Ti2Pd3/β-Ga2O3(100) stack | ML-DFT-r2SCAN | interface energy: -1.73 J/m²